Estimated by a model fitted to DFT

Crystal & Symmetry & Case & Functional & Migration barrier [eV] \\
\hline
SiC & P63mc & I migration by the vacancy mechanism, 4H, on C's site, paired with a vacancy of C, charge +1 & estimated HSE06 & 5.27 \\